Estimated by a model fitted to DFT

* theta-Al2O3 (C2/m), Ta on Al's site next to Zn on Al's site: ML-predicted HSE06 (remark: shallow levels aren't counted) ε(+2/+1) − E_V 0.01 eV